Values estimated by a neural network (not simulated directly):

When rhombohedral CaPd(BO3)2 [No. 148] is calculated with ML-HSE, the α_e is 13.5 Å³ per formula unit.
When orthorhombic Ca3CrN4 (calcium chromium nitride) [No. 31] is calculated with ML-r²SCAN, the α_e is 17.2 Å³ per formula unit.
We ran ML-HSE on SnIn3O8 [P1] and found that its α_e is 19.3 Å³ per formula unit.
We ran ML-r2SCAN+U and HSE06 on monoclinic Ba2PdMoO6 (barium palladium molybdenum oxide) [No. 12] and found that its α_e is 21.3 Å³ per formula unit.
When triclinic RuV3O8 (ruthenium vanadium oxide) [No. 1] is calculated with ML-HSE, the α_e is 21.3 Å³ per formula unit.
When Ba4P2O [Pbca] is calculated with ML-HSE, the α_e is 35.9 Å³ per formula unit.
We ran ML-HSE on monoclinic Co5Mo3P8Pd2O36 [No. 5] and found that its α_e is 58.9 Å³ per formula unit.
We ran ML-HSE on triclinic PrHf3F15 (praseodymium hafnium fluoride) [No. 2] and found that its α_e is 19.1 Å³ per formula unit.
We ran ML-HSE on triclinic Ga2Ge2Pt6Se3S5 [No. 2] and found that its α_e is 58.6 Å³ per formula unit.
We ran ML-HSE on ScAlAgBiPdO8 [Imma] and found that its α_e is 21.2 Å³ per formula unit.
We ran ML-HSE on orthorhombic CsCd2Br5 (cesium cadmium bromide) [No. 69] and found that its α_e is 28.5 Å³ per formula unit.
We ran ML-r²SCAN on Ho2Cu2O2TeSe [P4mm] and found that its α_e is 22.2 Å³ per formula unit.
When trigonal Tl2EuSiO4 [No. 152] is calculated with ML-PBEsol+U, the α_e is 20.5 Å³ per formula unit.
When tetragonal LiPrO2 (lithium praseodymium oxide) [No. 141] is calculated with ML-r²SCAN, the α_e is 6.36 Å³ per formula unit.
We ran ML-HSE on MgCrAu2O4 [P2/m] and found that its α_e is 15.7 Å³ per formula unit.
When C2H4N4O3S [P21/c] is calculated with ML-r2SCAN and r2SCAN+rVV10, the α_e is 12.9 Å³ per formula unit.
We ran ML-r2SCAN+U and HSE06 on Zn3Ni13O16 [P4/mmm] and found that its α_e is 38.8 Å³ per formula unit.
We ran ML-HSE on cubic SrSc2O4 (strontium scandate) [No. 227] and found that its α_e is 10.8 Å³ per formula unit.
When triclinic SrFe2(As2O7)2 [No. 2] is calculated with ML-HSE, the α_e is 28.9 Å³ per formula unit.
When orthorhombic Zn3Si2O7 [No. 46] is calculated with ML-r²SCAN, the α_e is 13.4 Å³ per formula unit.
We ran ML-HSE on monoclinic K3BS3 [No. 11] and found that its α_e is 18.6 Å³ per formula unit.
We ran ML-HSE on orthorhombic CaCuScSeS2 [No. 63] and found that its α_e is 18.6 Å³ per formula unit.
We ran ML-HSE on Ag15AuGa8B8O32 [I-4] and found that its α_e is 44.0 Å³ per formula unit.
When Ca6Nb2O11 [P1] is calculated with ML-HSE, the α_e is 28.3 Å³ per formula unit.
We ran ML-HSE on orthorhombic Cr(BiF4)2 [No. 64] and found that its α_e is 15.4 Å³ per formula unit.
We ran ML-r2SCAN and HSE06 on monoclinic K2Cr2GeS6 [No. 12] and found that its α_e is 32.3 Å³ per formula unit.
We ran ML-HSE on NaAsS2 [R-3] and found that its α_e is 13.2 Å³ per formula unit.
When rhombohedral Sr3Mg2As5F35 [No. 166] is calculated with ML-r2SCAN and r2SCAN+rVV10, the α_e is 32.5 Å³ per formula unit.
We ran ML-HSE on triclinic RaTiGeTeO8 [No. 2] and found that its α_e is 18.0 Å³ per formula unit.
When orthorhombic AgC3O4N [No. 61] is calculated with ML-HSE, the α_e is 12.0 Å³ per formula unit.
When orthorhombic Na6PbSe4S3 [No. 56] is calculated with ML-r²SCAN, the α_e is 45.7 Å³ per formula unit.
We ran ML-HSE on Ca3GeS [Pm-3m] and found that its α_e is 23.9 Å³ per formula unit.